Predictions of a model fitted to DFT for materials that may not exist

ML-r²SCAN gives Zr$_2$TiAg$_3$Hg$_3$ [Cm, No. 8] an elastic shear modulus of 36.7 GPa.

ML-r²SCAN gives Th$_2$Rh$_2$Ga [Immm, No. 71] an elastic shear modulus of 28.2 GPa.

ML-r²SCAN predicts that La$_6$AlCu$_2$Rh$_8$C$_5$ [I4/m, No. 87] has an elastic shear modulus of 35.0 GPa.

ML-r²SCAN gives Hf2LiAg [P4mm] an elastic shear modulus of 42.3 GPa.

ML-r²SCAN+rVV10 predicts that Ba$_3$Cu$_4$Sb$_4$ [C2/m, No. 12] has an elastic shear modulus of 31.8 GPa.

ML-r²SCAN predicts that Zr$_5$Zn$_4$Au [P4/mmm, No. 123] has an elastic shear modulus of 35.5 GPa.

ML-r²SCAN predicts that Ti3V2Ir [P4/mmm] has an elastic shear modulus of 64 GPa.

ML-r²SCAN+U gives LiSnNpO$_4$ [Imma, No. 74] an elastic shear modulus of 40.0 GPa.

ML-r²SCAN predicts that ScAu$_2$Zn$_2$ [P2$_1$/m, No. 11] has an elastic shear modulus of 29.3 GPa.

ML-r²SCAN+rVV10 gives BeAlB4 [Cmcm] an elastic shear modulus of 128 GPa.

ML-r²SCAN+rVV10 predicts that (Au3P4H16)(AuF4) [Cm] has an elastic shear modulus of 6.8 GPa.

ML-r²SCAN gives LaCuSb$_2$ [P4/nmm, No. 129] an elastic shear modulus of 32.6 GPa.